Machine-learning estimates, not calculations

- rhombohedral LiTaO3, Br–vacancy pair moving on the O sublattice, charge state +3: surrogate DFT-r2SCAN migration barrier 2.25 eV
- HfO2 (Pca21), Lu on Hf's site next to Y on Hf's site: estimated DFT-HSE06 (remark: shallow levels aren't counted) (0/-2) level relative to the valence band maximum 1.02 eV
- CuAu-I ordered InGaAs2 (P-4m2), C on In's site next to Cu on In's site, an ordered alloy: ML-estimated DFT-HSE06 complex binding energy for EF = Ev + Eg/2 (energy released on pairing) 0.57 eV
- m-ZrO2, complex formed by a P-on-O substitution and a Nb-on-Zr substitution: ML-estimated DFT-HSE06 (remark: shallow levels aren't counted) (+4/0) level relative to the valence band maximum 2.28 eV